compound, space group, case, functional, remark, result
amorphous Ti47Si28In25 oxynitride with 21% N, -, -, ML-r2SCAN+rVV10, a learned potential made the glass, elastic modulus (E) 118 GPa
stack of two CaI2 monolayers, -, -, ML-r2SCAN+rVV10, this method failed a lab check, work of separation 0.163 J m⁻²
monoclinic Tl2PRuPbSe8, "C2/c, No. 15", -, ML-r²SCAN, -, ε_elec from r2SCAN 10.4
"non-crystalline Fe–Co–P (67 at.% Fe, 12 at.% Co and 21 at.% P)", -, -, ML-r²SCAN, a learned potential made the glass, formation energy relative to the pure elements -0.12 eV atom⁻¹
stack of two TiGeTe monolayers, -, -, ML-r2SCAN+rVV10, this method failed a lab check, work of separation 0.462 J m⁻²
Ce(001) on a rhombohedral perovskite-type LaAlO3(10−14) substrate, -, -, ML-r2SCAN+rVV10 with HSE06 band edges, -, n-type barrier height 0.83 eV
rhombohedral Mn3VSe8, "R-3m, No. 166", (0001) surface, ML-r2SCAN+rVV10, -, work function 5.57 eV
Sc4ON3, Pm-3m, "N and Sc on each other's sites, charge: 0", ML-r²SCAN, -, swap energy ΔE_swap for two nearby atoms 13.49 eV